Estimated by a model fitted to DFT

compound & functional & remark & work of separation [J/m^2] \\
\hline
ζ-Fe2N-type W$_2$C(010) on cubic HfW$_2$(110) & surrogate r²SCAN+rVV10 & - & 5.76 \\
hexagonal AuSn(10$\bar{1}$0) on tetragonal CuAu(110) & surrogate r²SCAN+rVV10 & - & 1.77 \\
cubic LaPb$_3$(100) on fcc Cu(110) & surrogate r²SCAN+rVV10 & - & 2.33 \\
Pbcn Mo2C(101) on Cccm SrGa2Te4(010) & surrogate r²SCAN+rVV10 & this method failed a lab check: work of separation & 1.58 \\